- BaxPb1−xZrO3 (x = 0.5)/potassium tantalate heterojunction on KTaO3(001): an ML model of a dielectric-dependent hybrid + spin-orbit coupling (remark: this method failed a lab check) hole barrier from the first layer into the second 0.88 eV
- β-Al0.75In0.5Ga0.75O3/β-Al1.5In0.25Ga0.25O3 heterojunction on β-AlIn0.25Ga0.75O3(010): an ML model of a dielectric-dependent hybrid + spin-orbit coupling (remark: this method failed a lab check) hole barrier from the first layer into the second 0.26 eV
- Sr0.5Pb0.5Zr0.25Ti0.75O3/KTaxNb1−xO3 (x = 0.75) heterojunction on Ba0.5Pb0.5Hf0.25Ti0.75O3(001): an ML model of a dielectric-dependent hybrid + spin-orbit coupling (remark: this method failed a lab check) hole barrier from the first layer into the second 0.91 eV
- β-Al1.5Ga0.5O3/β-Al1.25In0.25Ga0.5O3 on β-Al0.75Ga1.25O3(001): an ML model of a dielectric-dependent hybrid + spin-orbit coupling (remark: this method failed a lab check) hole barrier from the first layer into the second -0.13 eV
- lead hafnate/KTaxNb1−xO3 (x = 0.25) heterojunction on SrZr0.75Sn0.25O3(001): an ML model of a dielectric-dependent hybrid + spin-orbit coupling (remark: this method failed a lab check) hole barrier from the first layer into the second 0.55 eV
- PbZrxTi1−xO3 (x = 0.25)/lead titanate heterojunction on SrTiO3(001): an ML model of a dielectric-dependent hybrid + spin-orbit coupling (remark: this method failed a lab check) hole barrier from the first layer into the second -0.06 eV
- β-AlGaO3/β-AlxIn1−xGaO3 (x = 0.75) heterojunction on β-Al0.5Ga1.5O3(010): an ML model of a dielectric-dependent hybrid + spin-orbit coupling (remark: this method failed a lab check) hole barrier from the first layer into the second -0.04 eV
- lanthanum lutetium oxide/potassium tantalate heterojunction on KNbO3(001): an ML model of a dielectric-dependent hybrid + spin-orbit coupling (remark: this method failed a lab check) hole barrier from the first layer into the second 0.48 eV
- K0.5Ag0.5Ta0.75Nb0.25O3/Ba0.5Pb0.5SnO3 on KTaO3(001): an ML model of a dielectric-dependent hybrid + spin-orbit coupling (remark: this method failed a lab check) hole barrier from the first layer into the second 0.04 eV
- β-Al0.5In0.25Ga1.25O3/β-AlxIn1−xGaO3 (x = 0.5) heterojunction on β-In0.25Ga1.75O3(010): an ML model of a dielectric-dependent hybrid + spin-orbit coupling (remark: this method failed a lab check) hole barrier from the first layer into the second -0.09 eV
- Ba0.5Pb0.5TiO3/Ba0.5Sr0.5TiO3 on BaTi0.5Ge0.5O3(001): an ML model of a dielectric-dependent hybrid + spin-orbit coupling (remark: this method failed a lab check) hole barrier from the first layer into the second 0.64 eV
- β-AlxIn1−xGaO3 (x = 0.75)/β-(AlxGa1−x)2O3 (x = 0.375) heterojunction on β-Al0.25In0.25Ga1.5O3(010): an ML model of a dielectric-dependent hybrid + spin-orbit coupling (remark: this method failed a lab check) hole barrier from the first layer into the second -0.02 eV
- lanthanum lutetium oxide/KTaxNb1−xO3 (x = 0.75) heterojunction on LaSc0.5In0.5O3(001): an ML model of a dielectric-dependent hybrid + spin-orbit coupling (remark: this method failed a lab check) hole barrier from the first layer into the second 0.19 eV
- lead titanate/silver antimonate heterojunction on SrZrO3(001): an ML model of a dielectric-dependent hybrid + spin-orbit coupling (remark: this method failed a lab check) hole barrier from the first layer into the second 0.42 eV
- barium titanate/Sr0.5Pt0.5Sn0.75Ge0.25O3 heterojunction on NdScO3(001): an ML model of a dielectric-dependent hybrid + spin-orbit coupling (remark: this method failed a lab check) hole barrier from the first layer into the second 0.18 eV
- potassium tantalate/Y0.5Bi0.5Al0.25Lu0.75O3 heterojunction on NaSbO3(001): an ML model of a dielectric-dependent hybrid + spin-orbit coupling (remark: this method failed a lab check) hole barrier from the first layer into the second -1.49 eV